Machine-learning estimates, not calculations

formula  functional  remark  W_sep [J m-2]
I-42d CuGaS2(101) on Pmc21 AlInN2(100) [wurtzite (11-20)]  ML-predicted r2SCAN+rVV10  -  1.31
V₂GaC(0001)/SiSe₂(010) interface  ML-predicted r2SCAN+rVV10  this method failed a lab check: work of separation  2.68
TiO₂(101) (rutile structure)–K(110) interface  ML-predicted r2SCAN+rVV10  this method failed a lab check: a work of adhesion's change between two substrates  0.92
Ta₂O₅(100) (B-type pentoxide type)–Mg(0001) interface  ML-predicted r2SCAN+rVV10  this method failed a lab check: a work of adhesion's change between two substrates  0.88
P4/mmm Sr2Nb5O9(001) on Pm-3m YPt3(100)  ML-predicted r2SCAN+rVV10  -  2.56
P213 PtAl(100) on P-3m1 CaZn2P2(0001)  ML-predicted r2SCAN+rVV10  this method failed a lab check: work of separation  1.62
Ta₂Te₃(201̄)/BeAl₂O₄(100) interface  ML-predicted r2SCAN+rVV10  this method failed a lab check: work of separation  0.5
Pt₂Si₃(0001)/InGaO₃(101̄2) interface  ML-predicted r2SCAN+rVV10  this method failed a lab check: work of separation  2.19
UO₂F₂(0001)/TlBiS₂(0001) interface  ML-predicted r2SCAN+rVV10  -  0.26
Sr(111) on RuO2(101) (rutile structure)  ML-predicted r2SCAN+rVV10  this method has passed no lab check, and failed one on pairs that react  2.8
Pm-3m HoHg(100) on R-3c LaAlO3(10-14)  ML-predicted r2SCAN+rVV10  this method failed a lab check: work of separation  2.22
Nb₂AlC(101̄0)/cubic GaN(110) interface  ML-predicted r2SCAN+rVV10  this method failed a lab check: work of separation  2.19
Hf₅Te₄(110)/GaP(110) interface  ML-predicted r2SCAN+rVV10  this method failed a lab check: work of separation  0.83
LaMg(110)/SrTl(111) interface  ML-predicted r2SCAN+rVV10  -  1.39
LuPd(100)/V₃Si(100) interface  ML-predicted r2SCAN+rVV10  -  3.63
Sr(0001)/Bi₂O₂Te(101) interface  ML-predicted r2SCAN+rVV10  this method failed a lab check: work of separation  1.82
hexagonal Co(101̄0)/ZrPtGe(100) interface  ML-predicted r2SCAN+rVV10  -  3.98
NiS(112̄0)/K₂O(111) interface  ML-predicted r2SCAN+rVV10  this method failed a lab check: work of separation  0.75
Sc₃InN(110)/SrRuO₃(100) interface  ML-predicted r2SCAN+rVV10  -  3.17
BaSnO₃(100)/KF(100) interface  ML-predicted r2SCAN+rVV10  -  0.87
TiSe₂(0001)/KErS₂(0001) interface  ML-predicted r2SCAN+rVV10  this method failed a lab check: work of separation  0.33
Cmcm Ca3VN3(001) on Fm-3m Na2O(110)  ML-predicted r2SCAN+rVV10  -  1.25
NiSi(111)/Na₂O(111) interface  ML-predicted r2SCAN+rVV10  this method failed a lab check: work of separation  1.08
PtS(001)/SrTe(100) interface  ML-predicted r2SCAN+rVV10  -  0.39
Ag(100)/Nb₂Se(001) interface  ML-predicted r2SCAN+rVV10  -  1.3
YbIn(110)/Ga₂AsP(001) [zincblende (100)] interface  ML-predicted r2SCAN+rVV10  this method failed a lab check: work of separation  1.78
Immm Nb3B4(001) on Pm-3m HoTl(110)  ML-predicted r2SCAN+rVV10  -  3.42
CuTe(001)/BaSnO₃(110) interface  ML-predicted r2SCAN+rVV10  this method failed a lab check: work of separation  0.38
Co(0001) on SnO2-ended BaSnO3(001) (cubic perovskite structure)  ML-predicted r2SCAN+rVV10  this method failed a lab check: a work of adhesion's change between two substrates  1.96
Fd-3m YIr2(111) on F-43m ZnS(110)  ML-predicted r2SCAN+rVV10  this method failed a lab check: work of separation  1.98
CuZn(110) on GeO2(100) (rutile structure)  ML-predicted r2SCAN+rVV10  this method failed a lab check: a work of adhesion's change between two substrates  1.19
P6322 Ni3N(10-11) on Fm-3m Ca(111)  ML-predicted r2SCAN+rVV10  -  2.8